A fitted model's guesses for known or invented materials (not calculations):

[ML-DFT (r2SCAN)] O in Ta at 500 K: free energy of segregation to grain boundaries = -1.4 eV
[ML-DFT (r2SCAN)] As in Co at 650 K: free energy of segregation to grain boundaries = -0.6 eV
[ML-DFT (r2SCAN)] I dissolved in Ag at 600 K: free energy of segregation to grain boundaries = -0.6 eV
[ML-DFT (r2SCAN)] Mn in Cu at 700 K: free energy of segregation to grain boundaries = -0.2 eV
[ML-DFT (r2SCAN)] Ca dissolved in Ta at 550 K: free energy of segregation to grain boundaries = -1.2 eV
[ML-DFT (r2SCAN)] Au dissolved in Cu at 800 K: free energy of segregation to grain boundaries = -0.3 eV
[ML-DFT (r2SCAN)] Y dissolved in Rh at 600 K: free energy of segregation to grain boundaries = -1.2 eV
[ML-DFT (r2SCAN)] Pd dissolved in Ir at 600 K: free energy of segregation to grain boundaries = -0.3 eV
[ML-DFT (r2SCAN)] Be dissolved in Ta at 450 K: free energy of segregation to grain boundaries = -1.8 eV
[ML-DFT (r2SCAN)] Ba dissolved in Pt at 600 K: free energy of segregation to grain boundaries = -2.0 eV
[ML-DFT (r2SCAN)] In dissolved in Ni at 750 K: free energy of segregation to grain boundaries = -0.7 eV
[ML-DFT (r2SCAN)] C dissolved in Al at 650 K: free energy of segregation to grain boundaries = -0.5 eV
[ML-DFT (r2SCAN)] Li dissolved in Cu at 650 K: free energy of segregation to grain boundaries = -0.2 eV
[ML-DFT (r2SCAN)] In dissolved in Co at 500 K: free energy of segregation to grain boundaries = -0.7 eV
[ML-DFT (r2SCAN)] Ga dissolved in Ag at 800 K: free energy of segregation to grain boundaries = -0.2 eV
[ML-DFT (r2SCAN)] La dissolved in Al at 900 K: free energy of segregation to grain boundaries = -1.8 eV